# Neural-network predictions for materials that may not exist

We ran ML-r²SCAN+rVV10 on I4/mmm In(101) on P6/mmm NbB2(0001), fit 3 (remark: this method failed a lab check) and found that its ideal work of separation (W_sep) is 3.1 J m-2.
We ran ML-r2SCAN on Ce3Hf2Cu5Rh6 [C2/m] and found that its ω_p is 2.4 eV.
We ran ML-r2SCAN on a dilute Sc solute in Pt [Fm-3m] and found that its solution energy relative to the elemental solute is -4.4 eV.
When Si5Fe4O16 [C2/m] is calculated with ML-r2SCAN, the estimated E_g is 1.7 eV.
When a-Ga0.47In0.36Zr0.17Ox is calculated with ML-r²SCAN+rVV10 (remark: a learned potential made the glass), the formation energy per atom (E_form) is -2.2 eV per atom.
When Mn_Eu in tetragonal EuGeLi2Se4 [#121] is calculated with an ML model of the study of a defect (r²SCAN, against HSE06's band edges) (remark: further charges may be stable), the E_form (mid-gap Fermi level, growth conditions favoring the defect) is 0.8 eV.
We ran ML-r2SCAN on triclinic B4Co2Ir2La [#2] and found that its estimated E_g is 0.0 eV.
When Hf2Pd2Zn3 [C2/m] is calculated with ML-r2SCAN, the elastic shear modulus is 55 GPa.
When monoclinic strontium vanadium oxide SrVO2(111) surface [#13] (from the bulk band edges) is calculated with ML-r2SCAN, the ionization potential (IP) is 2.0 eV.
When tetragonal Ga6Ge3N8Ta6Zr6 [#111] is calculated with ML-PBEsol, the intrinsic resistivity at 300 K is 33 μΩ-cm.
When an AgTi gate on a-HfO2 is calculated with ML-r2SCAN (remark: a learned potential made the glass; this method failed a lab check), the Φ_m,eff is 3.6 eV.
When neutral V_O in orthorhombic ordered Zr0.5Ti0.5O2 [#18] (at the O-rich extreme) is calculated with ML-r2SCAN, the energy of formation is 5.7 eV.